# Predictions of a model fitted to DFT (not first-principles results)

ML-r2SCAN+rVV10 run on a-SiCaAlOxNy (Si:Ca:Al = 47:43:10, O:N = 83:17) (remark: a learned potential made the glass) finished: ΔE_form = -2.9 eV atom⁻¹
ML-r2SCAN+rVV10 run on amorphous Sb25Lu8Te67 (remark: a learned potential made the glass) finished: ΔE_form = -0.1 eV atom⁻¹
ML-DFT-r2SCAN run on amorphous Mo53Hf33Si14 (remark: a learned potential made the glass) finished: ΔE_form = -0.1 eV atom⁻¹
ML-r2SCAN+rVV10 run on a-Ti0.42Ta0.38Ba0.2O1.99 (remark: a learned potential made the glass) finished: ΔE_form = -3.2 eV atom⁻¹
ML-r2SCAN+rVV10 run on amorphous Mo76Cu24 at 2.063 g/cm³ (remark: a learned potential made the glass) finished: ΔE_form = 0.4 eV atom⁻¹
ML-r2SCAN+rVV10 run on a-AlBaBOxNy (Al:Ba:B = 58:28:14, O:N = 94:6) (remark: a learned potential made the glass) finished: ΔE_form = -3.0 eV atom⁻¹
ML-r2SCAN+rVV10 run on a-K0.54Si0.38B0.08O1.15 (remark: a learned potential made the glass) finished: ΔE_form = -2.6 eV atom⁻¹
ML-DFT-r2SCAN run on amorphous Ca0.39Mg0.22Si0.39 alloy (remark: a learned potential made the glass) finished: ΔE_form = -0.3 eV atom⁻¹
ML-r2SCAN+rVV10 run on amorphous 92.5SiO2-7.5La2O3 (mol%) (remark: a learned potential made the glass) finished: ΔE_form = -3.1 eV atom⁻¹
ML-r2SCAN+rVV10 run on a-AlZrOxNy (Al:Zr = 80:20, O:N = 70:30) (remark: a learned potential made the glass) finished: ΔE_form = -2.7 eV atom⁻¹
ML-r2SCAN+rVV10 run on a-Ge0.33Si0.35Te0.24S0.08 (remark: a learned potential made the glass) finished: ΔE_form = 0.1 eV atom⁻¹
ML-r2SCAN+rVV10 run on amorphous Bi40N33Ti17Zr10 oxide (remark: a learned potential made the glass) finished: ΔE_form = -2.0 eV atom⁻¹